Neural-network predictions for known or invented materials (not simulated directly).

At the ML-r2SCAN with HSE06's shift level, amorphous Ge–Ba–O (20.6 at.% Ge, 19 at.% Ba and 60.3 at.% O) (remark: a learned potential made the glass; this method failed a lab check) shows a predicted E<sub>g</sub> (Tauc) of 4.63 eV.

According to ML-r2SCAN with HSE06's shift, amorphous Hf–Ba–O–N (33.4 at.% Hf, 7.3 at.% Ba, 29.6 at.% O and 29.6 at.% N) (remark: a learned potential made the glass; this method failed a lab check) has a predicted E<sub>g</sub> (Tauc) of 3.17 eV.

At the ML-r2SCAN with HSE06's shift level, amorphous Si73Mg27 oxynitride with 20% N (remark: a learned potential made the glass; this method failed a lab check) shows a predicted E<sub>g</sub> (Tauc) of 5.67 eV.

At the ML-r2SCAN with HSE06's shift level, amorphous Sn51Zr30In10Ga9 oxide (remark: a learned potential made the glass; this method failed a lab check) shows a predicted E<sub>g</sub> (Tauc) of 3.29 eV.

At the ML-r2SCAN with HSE06's shift level, amorphous W–O–N (29 at.% W, 39.1 at.% O and 32 at.% N) (remark: a learned potential made the glass; this method failed a lab check) shows a predicted E<sub>g</sub> (Tauc) of 2.93 eV.

At the ML-r2SCAN with HSE06's shift level, amorphous Hf–Lu–Si–O–N (21.4 at.% Hf, 12.9 at.% Lu, 2.6 at.% Si, 54.9 at.% O and 8.2 at.% N) (remark: a learned potential made the glass; this method failed a lab check) shows a predicted E<sub>g</sub> (Tauc) of 4.30 eV.

At the ML-r2SCAN with HSE06's shift level, amorphous Al38Ti35Ta27 oxide (remark: a learned potential made the glass; this method failed a lab check) shows a predicted E<sub>g</sub> (Tauc) of 4.31 eV.

At the ML-r2SCAN with HSE06's shift level, amorphous Mg–Si–Zr–O (24 at.% Mg, 10.3 at.% Si, 7 at.% Zr and 58.7 at.% O) (remark: a learned potential made the glass; this method failed a lab check) shows a predicted E<sub>g</sub> (Tauc) of 5.59 eV.

According to ML-r2SCAN with HSE06's shift, amorphous Hf–Zn–O (23.7 at.% Hf, 14.5 at.% Zn and 61.8 at.% O) (remark: a learned potential made the glass; this method failed a lab check) has a predicted E<sub>g</sub> (Tauc) of 4.80 eV.

At the ML-r2SCAN with HSE06's shift level, amorphous Y–La–O–N (28.6 at.% Y, 16.1 at.% La, 32.1 at.% O and 23.2 at.% N) (remark: a learned potential made the glass; this method failed a lab check) shows a predicted E<sub>g</sub> (Tauc) of 2.86 eV.

According to ML-r2SCAN with HSE06's shift, amorphous Si60P21Ba14Ge5 oxide (remark: a learned potential made the glass; this method failed a lab check) has a predicted E<sub>g</sub> (Tauc) of 6.47 eV.

At the ML-r2SCAN with HSE06's shift level, amorphous AsSbTeS (atomic ratio As:Sb:Te:S = 6:13:33:48) (remark: a learned potential made the glass; this method failed a lab check) shows a predicted E<sub>g</sub> (Tauc) of 0.89 eV.